Q: What does ML-r2SCAN give for SrCo$_{2}$Pt$_{2}$ (I4/mmm)?
A: The E$_{f}$ is -0.36 eV atom⁻¹.

Q: What does ML-r2SCAN give for MgPd9Al2 (I41/amd)?
A: The E$_{f}$ is -0.58 eV atom⁻¹.

Q: What does ML-r2SCAN give for Gd$_{3}$HfAlC$_{5}$ (R-3m)?
A: The E$_{f}$ is -0.42 eV atom⁻¹.

Q: What does ML-PBEsol give for TiNiB$_{4}$ (P2/m)?
A: The E$_{f}$ is -0.56 eV atom⁻¹.

Q: What does ML-HSE06 give for MgRhAsO$_{6}$ (P-31c)?
A: The E$_{f}$ is -1.32 eV atom⁻¹.

Q: What does ML-r2SCAN give for Rh$_{2}$Cr$_{12}$B$_{7}$ (P-6)?
A: The E$_{f}$ is -0.17 eV atom⁻¹.

Q: What does ML-r2SCAN+rVV10 give for PrH7C12Cl2O7 (P-1)?
A: The E$_{f}$ is -0.74 eV atom⁻¹.

Q: What does ML-r2SCAN+rVV10 give for AuC$_{3}$N$_{2}$H$_{6}$S (P-1)?
A: The E$_{f}$ is -0.07 eV atom⁻¹.

Task: estimate the ML-r2SCAN+U+rVV10 result for Rb3Fe2Br9 (P63/mmc).
Answer: E$_{f}$ -1.27 eV atom⁻¹

Q: What does ML-r2SCAN give for IrMgCo$_{6}$ (Pmm2)?
A: The E$_{f}$ is 0.03 eV atom⁻¹.

Q: What does ML-r2SCAN+rVV10 give for Mn(NH$_{3}$)$_{4}$Cl$_{2}$·4NH$_{3}$ (P2$_{1}$/c)?
A: The E$_{f}$ is -0.48 eV atom⁻¹.

Task: estimate the ML-r2SCAN+rVV10 result for Se$_{10}$H$_{7}$Au$_{5}$O$_{2}$ (P-31m).
Answer: E$_{f}$ -0.22 eV atom⁻¹

Q: What does ML-r2SCAN give for Al$_{18}$Cu$_{12}$Ni$_{19}$ (Cmce)?
A: The E$_{f}$ is -0.42 eV atom⁻¹.

Q: What does ML-r2SCAN give for Al$_{3}$Ag$_{2}$Zn (P4/mmm)?
A: The E$_{f}$ is 0.01 eV atom⁻¹.

Q: What does ML-r2SCAN+rVV10 give for Mg$_{2}$SeS (R3m)?
A: The E$_{f}$ is -1.54 eV atom⁻¹.

Task: estimate the ML-PBEsol result for Ti$_{7}$VBRh$_{2}$C$_{3}$ (P6$_{3}$mc).
Answer: E$_{f}$ -0.72 eV atom⁻¹

Q: What does ML-r2SCAN+U give for Nd$_{3}$TcO$_{7}$ (Aem2)?
A: The E$_{f}$ is -3.11 eV atom⁻¹.

Q: What does ML-r2SCAN give for Au$_{6}$Zn$_{8}$Sb (R-3)?
A: The E$_{f}$ is -0.16 eV atom⁻¹.

Q: What does ML-r2SCAN give for K$_{4}$YHo$_{3}$Cr$_{8}$ (Fm-3m)?
A: The E$_{f}$ is 0.23 eV atom⁻¹.

Q: What does ML-r2SCAN give for LaMg9Rh2 (I41/amd)?
A: The E$_{f}$ is -0.26 eV atom⁻¹.

Task: estimate the ML-r2SCAN result for Cu$_{4}$Ni$_{3}$In$_{2}$ (P-1).
Answer: E$_{f}$ -0.03 eV atom⁻¹

Q: What does ML-r2SCAN give for Sr$_{2}$Ca$_{6}$FeSi$_{3}$Ag$_{24}$ (P3m1)?
A: The E$_{f}$ is -0.18 eV atom⁻¹.

Q: What does ML-r2SCAN give for Sc$_{5}$In$_{4}$ (Pnma)?
A: The E$_{f}$ is -0.51 eV atom⁻¹.

Q: What does ML-r2SCAN give for Ni$_{3}$Ga (P4$_{3}$32)?
A: The E$_{f}$ is -0.26 eV atom⁻¹.